Machine-learning estimates, not calculations

{"compound": "zinc-blende ZnS", "space_group": "F-43m", "system": "complex of the Ga_Zn substitutional defect and Se at a site normally held by S at nearest-neighbour separation", "method": "surrogate HSE06", "fixed-charge binding energy (q = +1) [eV]": 0.13}
{"compound": "beta-Ga2O3", "space_group": "C2/m", "system": "pair made of Ga-site Mg and an interstitial vanadium atom", "method": "ML-predicted DFT-HSE06", "remark": "shallow levels aren't counted", "(2+/+) level relative to the valence band maximum [eV]": 2.42}
{"compound": "3C-SiC", "system": "Nb on the C sublattice paired with the P-on-Si substitution at nearest-neighbour distance", "method": "surrogate HSE06", "energy released by the reaction Nb_C(+1) + P_Si(+1) + e⁻ → Nb_C–P_Si(+1) [eV]": 0.23}
{"compound": "zinc-blende GaAs", "system": "Mn on Ga's site next to interstitial Cl", "method": "surrogate HSE06", "remark": "shallow levels aren't counted", "transition level above valence band (-1/-2) [eV]": 1.24}
{"compound": "h-BN", "space_group": "P63/mmc", "system": "substitutional La on the B site in the first coordination shell of a single C atom replacing B", "method": "ML-predicted HSE06", "remark": "shallow levels aren't counted", "E(-1/-2) − E_VBM [eV]": 5.51}
{"compound": "bixbyite Y2O3", "system": "N on O's site next to Si on O's site", "method": "surrogate HSE06", "remark": "shallow levels aren't counted", "transition level above valence band (0/-1) [eV]": 3.64}
{"compound": "molybdenite (MoS2)", "space_group": "P63/mmc", "system": "nearest-neighbor pair of a Mo atom at an interstitial site and a Mg_Mo substitution", "method": "ML-estimated HSE06", "remark": "shallow levels aren't counted", "transition level above valence band (-1/-2) [eV]": 1.42}
{"compound": "rhombohedral LaAlO3", "system": "complex of an As_O substitution and a Sn_Al substitution", "method": "ML-predicted HSE06", "complex binding energy for total charge 0 [eV]": 0.52}
{"compound": "zinc-blende AlAs", "system": "Cu_Al-Be_i pair", "method": "ML-estimated HSE06", "remark": "shallow levels aren't counted", "+1/0 thermodynamic level (from VBM) [eV]": 0.1}
{"compound": "β-Si3N4", "system": "complex of the Y_Si substitutional defect and an interstitial Mn atom at nearest-neighbour separation", "method": "ML-estimated HSE06", "remark": "shallow levels aren't counted", "ε(0/-1) referenced to the valence band edge [eV]": 3.76}
{"compound": "monoclinic HfO2", "space_group": "P21/c", "system": "F_O-La_Hf complex", "method": "estimated HSE06", "binding energy of the -2 complex [eV]": 0.54}
{"compound": "α-Al2O3", "system": "vacancy-assisted Br on O sites (with V_O) with charge +3", "method": "estimated r2SCAN", "migration barrier [eV]": 2.48}